According to ML-r2SCAN shifted to the HSE06 gap, Ca3Fe2N4 (Pnna) has a refractive index at 589 nm of 3.0.

According to ML-r²SCAN, Ni$_4$RhZn$_{15}$ (P4/mmm, #123) has an interband ε2 (0.5 eV) of 64.